Estimates for ideal, clean interfaces

We ran surrogate r2SCAN+rVV10 on a film of PtSb(101̄1) (P6₃/mmc) on LaH₂(111) (Fm3̄m) and found that its work of separation is 2.25 J/m².